Fdd2 Au2O3(110) on Pnma CsPbBr3(010) / ML-r²SCAN+rVV10 with HSE06 band edges / ΔEv (Au₂O₃ relative to CsPbBr₃): -1.35 eV
P63/mmc BaAgP(0001) on Fm-3m BaO(100) / ML-r²SCAN+rVV10 with HSE06 band edges / ΔEv (BaAgP relative to BaO): 2.83 eV